Machine-learning estimates, not calculations

According to ML-predicted r2SCAN+rVV10, Fm-3m ErSb(100) on Pnma Ir2Si(100) has a work of separation per unit area of 2.78 J/m². At the ML-predicted r2SCAN+rVV10 level, CoB(110) deposited on Ba2ZrO4(001) (remark: this method failed a lab check: work of separation) shows a work of separation per unit area of 1.11 J/m².